Machine-learning estimates, not calculations

Compound, Theory, Remark, Interfacial work of separation [J m-2]
Cu3Al(001) grown on Ru4Si3(001), ML-r2SCAN+rVV10, -, 4.13
Hf(0001) coating on TiO2(001) (brookite structure), ML-r2SCAN+rVV10, this method failed a lab check: a work of adhesion's change between two substrates, 2.9
LaCu2(0001) grown on NaHF2(01-12), ML-r2SCAN+rVV10, this method failed a lab check: work of separation, 0.34
Li(110) coating on In2O3(110) (bixbyite structure), ML-r2SCAN+rVV10, this method failed a lab check: a work of adhesion's change between two substrates, 2.66